Properties predicted by machine learning for materials that may not exist:

We ran ML-r2SCAN+rVV10 on Nb (110) deposited on rutile-type GeO$_2$ (110) and found that its interfacial separation is 1.48 Å.
We ran ML-r2SCAN+rVV10 on Bi (0001) deposited on YF$_3$ (111) and found that its interfacial separation is 2.32 Å.
When Re (0001) deposited on NaF (110) is calculated with ML-r2SCAN+rVV10, the interfacial separation is 2.45 Å.
We ran ML-r2SCAN+rVV10 on Ca (001) deposited on TiC (110) and found that its interfacial separation is 1.95 Å.
We ran ML-r2SCAN+rVV10 on Pt (111) deposited on B-terminated ScB$_2$ (11$\bar{2}$1) and found that its interfacial separation is 1.55 Å.
We ran ML-r2SCAN+rVV10 on Ti (0001) deposited on Bi$_2$O$_3$ (010) and found that its interfacial separation is 1.09 Å.
When Ni(001) on WC-ended W2C(110) (ζ-Fe2N structure) is calculated with ML-r2SCAN+rVV10, the interfacial separation is 1.36 Å.
When Sn (100) deposited on NbC (110) is calculated with ML-r2SCAN+rVV10, the interfacial separation is 2.23 Å.
When Fe (110) deposited on YF$_3$ (010) is calculated with ML-r2SCAN+rVV10, the interfacial separation is 2.20 Å.
When NiAl(110) on Y2O3(110) (bixbyite structure) is calculated with ML-r2SCAN+rVV10, the interfacial separation is 2.25 Å.
When Pt$_3$Sn (111) deposited on Al-terminated AlB$_2$ (0001) is calculated with ML-r2SCAN+rVV10, the interfacial separation is 1.98 Å.
We ran ML-r2SCAN+rVV10 on Pd (111) deposited on WO$_3$ ($\bar{1}$01) and found that its interfacial separation is 1.80 Å.
We ran ML-r2SCAN+rVV10 on Ti (0001) deposited on HfSiO$_4$ (101) and found that its interfacial separation is 1.90 Å.
When W (110) deposited on Sr$_2$TiO$_4$ (001) is calculated with ML-r2SCAN+rVV10, the interfacial separation is 2.33 Å.
When Co(0001) on YSi(010) (CrB structure) is calculated with ML-r2SCAN+rVV10, the interfacial separation is 2.25 Å.
When Sn (100) deposited on Al-terminated AlB$_2$ (10$\bar{1}$4) is calculated with ML-r2SCAN+rVV10, the interfacial separation is 2.02 Å.